Estimated by a model fitted to DFT

estimated r2SCAN+rVV10 run on TmTl(111) (Pm-3m)/W(100) (Im-3m) finished: W_sep = 3.24 J m-2
estimated r2SCAN+rVV10 run on Mo2N(001) (I4_1/amd)/TiCoSb(100) (F-43m) (remark: this method failed a lab check: work of separation) finished: W_sep = 2.93 J m-2
estimated r2SCAN+rVV10 run on CaTiO3(010) (Pnma)/YN(100) (Fm-3m) finished: W_sep = 1.36 J m-2
estimated r2SCAN+rVV10 run on Pd2B(101) (Pnnm)/Ti5Te4(100) (I4/m) finished: W_sep = 1.15 J m-2
estimated r2SCAN+rVV10 run on Fm-3m TiC(100) on I-42d AgInTe2(110) (remark: this method failed a lab check: work of separation) finished: W_sep = 0.75 J m-2
estimated r2SCAN+rVV10 run on TiAl(110) (P4/mmm)/Hf(10-10) (P6_3/mmc) finished: W_sep = 3.35 J m-2
estimated r2SCAN+rVV10 run on Ag(100) (Fm-3m)/BaSb2O6(10-12) (P-31m) (remark: this method failed a lab check: work of separation) finished: W_sep = 1.02 J m-2
estimated r2SCAN+rVV10 run on Pd7Se4(010) (P2_12_12)/Sr2PdO3(001) (Immm) (remark: this method failed a lab check: work of separation) finished: W_sep = 0.93 J m-2
estimated r2SCAN+rVV10 run on NbP(001) (I4_1md)/KBiS2(11-20) (R-3m) (remark: this method failed a lab check: work of separation) finished: W_sep = 1.85 J m-2
estimated r2SCAN+rVV10 run on Na(111) (Im-3m)/Cd(10-11) (P6_3/mmc) finished: W_sep = 0.98 J m-2
estimated r2SCAN+rVV10 run on Pbcn W2C(010) on R-3m MgCN2(01-12) (remark: this method failed a lab check: work of separation) finished: W_sep = 1.58 J m-2
estimated r2SCAN+rVV10 run on ScRh3(110) (Pm-3m)/InS(010) (Pnnm) (remark: this method failed a lab check: work of separation) finished: W_sep = 2.8 J m-2
estimated r2SCAN+rVV10 run on ZrO2(110) (P2_1/c)/FeSi(100) (P2_13) finished: W_sep = 1.56 J m-2
estimated r2SCAN+rVV10 run on YSi2(11-20) (P6/mmm)/Mg(10-10) (P6_3/mmc) finished: W_sep = 1.26 J m-2
estimated r2SCAN+rVV10 run on CrO2(100) (P4_2/mnm)/TiSi2(010) (Cmcm) finished: W_sep = 2.79 J m-2
estimated r2SCAN+rVV10 run on P6/mmm NbB2(10-11) on R-3 ZnGeO3(0001) (remark: this method failed a lab check: work of separation) finished: W_sep = 1.13 J m-2